Estimated by a model fitted to DFT

With ML-estimated HSE06, we obtain for the first-neighbour pair formed by the Hf vacancy and La on the Hf sublattice in HfO2 (Pca21) a binding energy (positive if they attract) (La_Hf(-1) + v_Hf(-4) → La_Hf–v_Hf(-5)) of -0.13 eV.

Calculations on Pd in interstitial configuration, q = +2 in zinc-blende GaAs with ML-estimated r2SCAN yield a migration barrier of 0.66 eV.

Calculations on interstitial Mn directly beside interstitial Cr in sapphire (Al2O3) with surrogate HSE06 (remark: shallow levels aren't counted) yield a thermodynamic +3/+2 level above the valence band of 3.01 eV.

Calculations on the interstitial Ge atom in charge state +4 in Sc2O3 (Ia-3) (bixbyite) with ML-predicted HSE06 yield an energy barrier for diffusion (excluding formation) of 2.15 eV.

Calculations on the W-on-La substitution as a nearest neighbour of the Mg_La substitutional defect in rhombohedral LaAlO3 (R-3c) with estimated HSE06 yield a binding energy (positive if they attract) (Mg_La(0) + W_La(+3) → Mg_La–W_La(+3)) of 0.39 eV.

With estimated r2SCAN, we obtain for helium migration by the interstitial mechanism in SiC (P63mc) (4H, charge +2) a migration barrier of 1.96 eV.

Calculations on Mn_Zn + V_Zn complex [-3] in ZnTe (zinc-blende) with ML-predicted HSE06 yield a hopping barrier for long-range diffusion of 1.31 eV.

Calculations on a nitrogen atom occupying a tellurium site beside indium substituting for cadmium in zinc-blende CdTe (F-43m) with ML-HSE06 yield a binding energy (positive if they attract) (Fermi level at mid-gap) of 0.48 eV.